Predictions of a model fitted to DFT for possibly hypothetical materials (not calculations)

Cu3Au(111) on CeO2(111) (fluorite structure) by ML-r2SCAN+rVV10 (remark: this method failed a lab check) => separation work 1.13 J/m2
orthorhombic CoZrB₄ (Pbam) by ML-r2SCAN meta-GGA => predicted band gap 0.00 eV
monoclinic NiV₂Se₇ (C2/m), Ni and V on each other's sites, charge: 0 by ML-r2SCAN+rVV10 => ΔE for site exchange of a nearby atom pair 0.79 eV
monoclinic Ag₂RhSr₅ (C2/c) by ML-r2SCAN meta-GGA => predicted band gap 0.00 eV
orthorhombic CaIrSr₂ (Cmcm), (010)-oriented surface by ML-r2SCAN+rVV10 => γ_surf 0.44 J/m2
amorphous Ga-B-Si-Ba alloy (26 at.% B, 10 at.% Si and 6 at.% Ba, balance Ga) by ML-r2SCAN meta-GGA (remark: a learned potential made the glass; the modulus is about 15% above a fully relaxed glass's) => E 86 GPa
single-layer HfSe₂/Ti(11-20) by ML-r2SCAN+rVV10 => work of adhesion W_adh for rigid separation 2.80 J/m2
Ge(100) on RbHoSe₂(10-14) by ML-r2SCAN+rVV10 with HSE06 band edges (remark: 4f levels left out) => VBO (Ge relative to RbHoSe₂) 1.67 eV